Compound, Method, Remark, ΔEc (Ba₀.₅Sr₀.₅TiO₃ relative to SrSnO₃) [eV]
SrSnO₃/Ba₀.₅Sr₀.₅TiO₃ heterostructure on a (001) SrTiO₃ substrate, an ML model of a dielectric-dependent hybrid + SOC, this method failed a lab check, -0.37